# Neural-network predictions for known or invented materials (not simulated directly)

[ML-HSE06] triclinic Ho3Lu13O24 [P1, #1]: optical dielectric constant = 3.61
[ML-HSE06] rhombohedral GaVO3 [R-3, #148]: optical dielectric constant = 4.62
[ML-r2SCAN] hexagonal Na2O2 [P6_3/mmc, #194]: optical dielectric constant = 2.47
[ML-HSE06] tetragonal Na4SiO4 [P4_2/n, #86]: optical dielectric constant = 2.35
[ML-HSE06] monoclinic Ca3TaTiTlO9 [P2_1/c, #14]: optical dielectric constant = 4.59
[ML-r2SCAN] monoclinic Lu3YSc4O12 [Pm, #6]: high-frequency dielectric constant ε∞ (r2SCAN) = 4.37
[ML-r2SCAN] monoclinic Cu3Al2(SeO3)6 [P2_1/c, #14]: high-frequency dielectric constant ε∞ (r2SCAN) = 3.79
[ML-r2SCAN0] rhombohedral Ca2Zr7O16 [R-3, #148]: optical dielectric constant = 3.97
[ML-r2SCAN+U] orthorhombic Cd2SiO4 [Pnma, #62]: optical dielectric constant = 3.43
[ML-r2SCAN] V2Ru2SnTe [I-42d]: high-frequency dielectric constant ε∞ (r2SCAN) = 26.0
[ML-r2SCANh] BaW3O10 [P21/c]: optical dielectric constant = 4.16
[ML-HSE06, on the structure from r2SCAN+rVV10] rhombohedral GeSe [R3m, #160]: ε∞ (HSE06) = 23.9